Properties predicted by machine learning for real and hypothetical materials.

Compound, Symmetry, System, Method, Remark, Result
Sc12InGa2Te9, Cmmm, -, ML-r2SCAN+rVV10, -, bulk modulus 68 GPa
Ca4Sb2Te, "I-42d, No. 122", -, ML-r²SCAN, -, hole effective mass m_p* 0.46 m0
AlAg2LiF6, "Fm-3m, No. 225", -, ML-r2SCAN+rVV10, without LO-TO splitting, maximum zone-center phonon frequency (no LO-TO splitting) 625 cm^-1
ScIr, Pm-3m, (110) surface, ML-RPBE, -, RPBE ΔE_ads(*N) -0.64 eV
"amorphous Se-Ge-Te-As (16 at.% Ge, 13 at.% Te and 7 at.% As, balance Se)", -, -, an ML model of a learned potential, -, density ρ 4.26 g/cm^3
SH2(100) surface, "Pnma, No. 62", from the bulk band edges, ML-HSE06, -, ionisation energy 6.91 eV
ScBi2La4Se, "P2/m, No. 10", -, ML-r2SCAN+rVV10, -, ω_p 2.22 eV
BaSrCrTaO6, I-42m, -, ML-r2SCAN+rVV10, -, estimated bandgap 2.19 eV
amorphous Sb29Mg29Ta23Al19 oxide, -, -, an ML model of a learned potential, -, density ρ 4.89 g/cm^3
PbSnGe2Te4, Cm, "neutral Sn vacancy, Sn-rich", ML-r²SCAN, -, formation enthalpy 0.55 eV
BaMgRh, Pnma, -, ML-r²SCAN, -, E_f -0.24 eV atom⁻¹
film of MnF2 (110) (P42/mnm) on InSe (0001) (R3m), -, -, ML-r2SCAN+rVV10 with HSE06 band edges, -, ΔE_v (MnF2 relative to InSe) -1.60 eV
P42/mnm MoO2(100) on I-42d CuBSe2(103), -, -, ML-r2SCAN+rVV10 with HSE06 band edges, this method failed a lab check, Schottky barrier to the conduction band 1.92 eV
PuBa2CsO6, "P21/c, No. 14", -, "ML-r2SCAN+U, averaged at 300 K", -, average effective mass of holes 5.2 m0
SiGe (62.5% Ge)–SiGe (84.375% Ge) heterointerface grown on Si(001), -, -, ML-HSE06+SOC, this method failed a lab check, ΔE_v (Si0.375Ge0.625 relative to Si0.15625Ge0.84375) -0.23 eV
Au7Ba3Br8(110) surface, "P42/mcm, No. 132", -, ML-r²SCAN, -, workfunction 4.83 eV
Si2GeBiAu2, "P4, No. 75", -, ML-HSE06, -, estimated bandgap 0.00 eV
Y3C2, P-3m1, -, ML-r2SCAN+rVV10, -, bulk modulus 63 GPa
ZnH2, "P41212, No. 92", -, ML-r²SCAN, -, mean κ_lat at room temperature with no phonon–isotope scattering (r2SCAN phonon BTE) 5.8 W/(m K)
Al(001) on ZrSiO4(101) (zircon structure), -, -, ML-r2SCAN+rVV10, this method failed a lab check, work of separation 1.20 J/m²
CsCuBeS2, Cmme, -, ML-r2SCAN and r2SCAN+rVV10, -, static relative permittivity 7.6
film of LaAlO3 (10-14) (R-3c) on ZnAl2O4 (110) (Fd-3m), -, -, ML-r2SCAN+rVV10 with HSE06 band edges, -, ΔE_v (LaAlO3 relative to ZnAl2O4) -0.10 eV
"film of Ge (100) (Fd-3m) on SrTiO3 (110) (Pm-3m), lattice match 2", -, -, ML-r2SCAN+rVV10 with HSE06 band edges, -, ΔE_v (Ge relative to SrTiO3) 3.25 eV
GaLa3O(10-12) surface, "P63/mmc, No. 194", -, ML-r²SCAN, -, E_surf 0.85 J/m²
BaCr2Se4O12, "P-1, No. 2", -, ML-r2SCAN+U, -, average electron effective mass 3.5 m0
SiHSeF(115) surface, "Pm, No. 6", from the bulk band edges, ML-HSE06, -, ionisation energy 7.22 eV
EuCsAsS3, "P21/c, No. 14", temperature: 300, ML-r²SCAN, -, mean κ_lat at room temperature with no phonon–isotope scattering (r2SCAN phonon BTE) 0.51 W/(m K)
Bi-II, -, aluminum dissolved at low concentration, ML-r2SCAN+rVV10, -, solution energy E_sol (elemental solute reference) 0.59 eV
PdRb2I2Br2, "Pmm2, No. 25", -, ML-r2SCAN+rVV10, -, average electron effective mass 0.70 m0
Cu (001)/LiF (001) interface, -, -, ML-r2SCAN+rVV10 with HSE06 band edges, -, Schottky barrier to the conduction band 6.22 eV
In (101)/rutile-type GeO2 (100) interface, -, -, ML-r2SCAN+rVV10 with HSE06 band edges, -, Schottky barrier to the conduction band -0.34 eV
Ni4CuCoTa2, "Amm2, No. 38", -, ML-r²SCAN, -, estimated bandgap 0.00 eV